{"formula": "Au5Ag3", "sg": "P-6m2", "xc": "ML-r²SCAN", "resistivity times mean free path along best axis [×10⁻¹⁶ Ω m²]": 9.6}